| compound | space group | system | theory | remark | result |
|---|---|---|---|---|---|
| Ca<sub>3</sub>PN(110) [Pm-3m] on top of CuInS<sub>2</sub>(101) [I-42d] | - | - | ML-r²SCAN+rVV10 | this method failed a lab check | interface separation energy 1.38 J m-2 |
| monoclinic FK<sub>5</sub>O<sub>13</sub>Si<sub>4</sub>Y<sub>2</sub> | P2<sub>1</sub>/m | Se incorporated on the F sublattice | ML-r²SCAN with HSE06 band edges | further charges may be stable | (0/1-) CTL above the VBM 2.21 eV |
| rhombohedral GaGeTe<sub>3</sub> | R-3 | - | ML-HSE06 | - | predicted energy band gap 0.95 eV |
| C<sub>5</sub>N<sub>14</sub>Zr<sub>81</sub> glass (mass density 2.216 g cm⁻³) | - | - | ML-r²SCAN+rVV10 | a learned potential made the glass | modulus of elasticity 100 GPa |
| NiMnSb(100) [F-43m] on top of Lu(10-10) [P6<sub>3</sub>/mmc] | - | - | ML-r²SCAN+rVV10 | this method failed a lab check | interface separation energy 3.52 J m-2 |
| In<sub>0.66</sub>P<sub>0.24</sub>Ba<sub>0.1</sub>O<sub>1.69</sub> glass | - | - | ML-r²SCAN with HSE06's shift | a learned potential made the glass; this method failed a lab check | predicted Tauc gap 3.18 eV |
| Pd | Fm-3m | dilute Sc solute | ML-r2SCAN | - | impurity solution energy relative to its pure element -3.69 eV |
| Hf3Pd2Ga4 | C2/m | - | ML-r2SCAN | - | plasma energy ħω_p 3.29 eV |
| amorphous Si70Ta16Mg14 oxynitride with 25% N | - | - | an ML model of a learned potential | - | mass per unit volume 3.55 g/cm^3 |
| amorphous Sc48Al37As15 oxide | - | - | ML-r2SCAN | a learned potential made the glass | ΔE<sub>f</sub> -3.17 eV per atom |
| hexagonal In<sub>2</sub>(HPO<sub>3</sub>)<sub>3</sub> (indium phosphite) | P6<sub>3</sub>/m | (10-10) surface plane, from the bulk band edges | ML-r2SCAN | - | ionization energy 7.98 eV |
| β-Al0.75In0.5Ga0.75O3/β-Ga2O3 on β-Al0.5In0.5GaO3(010) | - | - | an ML model of a dielectric-dependent hybrid with spin–orbit coupling | this method failed a lab check | barrier height for holes going from β-Al<sub>0.75</sub>In<sub>0.5</sub>Ga<sub>0.75</sub>O<sub>3</sub> to β-Ga<sub>2</sub>O<sub>3</sub> -0.03 eV |
| tetragonal GaHfPt<sub>6</sub> | P4/mmm | (111) surface plane | ML-RPBE | - | E<sub>ad</sub> of H using RPBE -0.52 eV |
| monoclinic Cd<sub>3</sub>STe<sub>2</sub> | Cc | As incorporated on the S sublattice, at the defect's most favorable μ limit | ML-r²SCAN+rVV10 with HSE06 band edges | further charges may be stable | ΔH<sub>f</sub> (E<sub>F</sub> = E<sub>VBM</sub> + E<sub>g</sub>/2) 0.60 eV |
| trigonal La<sub>2</sub>Te<sub>3</sub> (lanthanum sesquitelluride) | P-3m1 | (10-11) surface plane, from the bulk band edges | ML-HSE06 | - | ionization energy 5.58 eV |
| Ge<sub>40</sub>Nb<sub>42</sub>Se<sub>18</sub> glass | - | - | ML-r2SCAN | a learned potential made the glass | static k value 18.8 |